Rough figures, taken from calculations and perturbed at random.

For the V_{O}–B_{Be} center in α-BeO (remark: B_Be–v_O can rearrange into a lower defect), the E_bind for (B_{Be}-V_{O})⁻ from B_{Be}⁻ + V_{O}⁰ (> 0 is attractive) at the approximate PBE0 level of theory is about 1.56 eV.
For the H_{i}–In_{Ga} center in wurtzite GaN, approximate HSE06 gives the E_bind for Fermi energy at mid-gap (> 0 is attractive) as -0.09 eV.
At the approximate HSE06 level, the E_bind for Fermi energy at mid-gap (> 0 is attractive) for F on O's site next to Mg on Hf's site in HfZrO4 (Pc, an ordered alloy) is 0.79 eV.
The approximate r²SCAN E_bind for (Fe_{Ga}-Li_{i})⁺ from Fe_{Ga}⁰ + Li_{i}⁺ (> 0 is attractive) for the Li_{i}–Fe_{Ga} center in wurtzite GaN is -0.02 eV.
Within the approximate r²SCAN approximation, the E_bind for (V_{C}-V_{C})²⁺ from V_{C}⁺ + V_{C}⁺ (> 0 is attractive) for a vacancy of C next to a vacancy of C in 3C-SiC (F-43m) takes the value about 1.57 eV.
Our approximate HSE06 estimate of the E_bind for Fermi energy at the valence band edge (> 0 is attractive) for the P_{Si}–P_{Si} center in diamond cubic Si (Fd-3m) is -1.07 eV.
